Estimates, from a fitted model

For each compound: ML-estimated mean atomic volume [Å³]; ML-estimated thermal conductivity λ [W/(m K)]; ML-estimated Debye temperature [kelvins]; ML-estimated bulk modulus B [GPa]
rhenium tribromide is 30 1.24 116 11.4
CsH₄C₆WN₃O₃ (P2₁2₁2₁) is 13.8 2.22 220 13.9
barium aluminum tantalate is 12.8 4.49 482 171
Ba5Ni3 is 39 2.36 118 15.9
AgAsO₁₆F₆ is 14.0 1.71 206 13.0
SnHBrO₄ is 14.3 1.54 243 29.8
C₄H₈Cl₁.₂S₀.₈CoO₂ is 10.9 1.61 296 14.6
ErHF is 12.8 7.0 354 79
LaZrNO₂ (I2₁2₁2₁) is 14.0 3.87 490 164
C₂Co₃Nd is 11.9 5.8 460 188
RbSi₆F₅ is 18.2 2.73 334 33.4
K₂Gd₄Cu₄S₉ is 21 1.21 270 56
Sc₆AgH₇O₄ is 10.3 23.0 580 112
Eu14MnBi11 is 35 1.12 153 38.9
Na₁₄SrGaC₆N₂F₄ is 16.7 1.78 349 36.9
RbTmZnSe₃ is 28 1.17 191 29.3
Ca3PBr3 is 29 2.10 280 34.4
NaLa(MoO₄)₂ is 14.0 2.43 335 74
Sc2La4O9 is 15.1 3.41 442 140
BaCoCuAu₂F₁₂ is 14.7 1.04 204 31.9
Te₀.₈Ti₀.₂N₀.₉₇O₀.₂₃ is 21 1.99 196 22.2
CsB₄F₁₃ is 14.8 1.69 199 8.9
Nb₂Hg₄Pd₂H₁₂O₅F₂ is 11.6 1.08 213 41.7
SmSc₂BrO₄ is 15.5 3.36 405 98